Estimated by a model fitted to DFT

According to ML-predicted HSE06, the 1NN complex of a vacancy left by a missing Hf atom with Y substituting for Hf in monoclinic HfO2 (P21/c) has a binding energy (attraction positive) for Y_Hf(-1) + v_Hf(+1) → Y_Hf–v_Hf(0) of 0.67 eV.